Ta(110) on CdF2(111) (fluorite structure); ML-r2SCAN+rVV10 with HSE06 band edges; n-type Schottky barrier 0.19 eV
V(110) on Mg2SiO4(100) (olivine structure); ML-r2SCAN+rVV10 with HSE06 band edges; n-type Schottky barrier 2.30 eV
Sn(100)/AlN(11−20) (wurtzite type) interface; ML-r2SCAN+rVV10 with HSE06 band edges; n-type Schottky barrier 2.65 eV
Zn(0001)/SnO2(101) (rutile type) interface; ML-r2SCAN+rVV10 with HSE06 band edges; n-type Schottky barrier -0.25 eV
Fe(110) on BaO(001) (rock salt structure); ML-r2SCAN+rVV10 with HSE06 band edges; n-type Schottky barrier 0.68 eV
Cu(001)/ZrO2(101) (tetragonal zirconia structure) interface; ML-r2SCAN+rVV10 with HSE06 band edges; n-type Schottky barrier 1.56 eV
Sn(100) on MgCO3(10−14) (calcite structure); ML-r2SCAN+rVV10 with HSE06 band edges; n-type Schottky barrier 2.70 eV
Cr(110)/B2O3(01−11) (trigonal boria type) interface; ML-r2SCAN+rVV10 with HSE06 band edges; n-type Schottky barrier 3.23 eV
Ga(010) on YF3(111) (β-YF3 structure); ML-r2SCAN+rVV10 with HSE06 band edges; n-type Schottky barrier 4.06 eV
CuAu(101) on HfO2(101) (tetragonal zirconia structure); ML-r2SCAN+rVV10 with HSE06 band edges; n-type Schottky barrier 2.52 eV
Sc(0001)/KBr(001) (rock salt type) interface; ML-r2SCAN+rVV10 with HSE06 band edges; n-type Schottky barrier 0.80 eV
Ru(0001)/CaF2(111) (fluorite type) interface; ML-r2SCAN+rVV10 with HSE06 band edges; n-type Schottky barrier 3.82 eV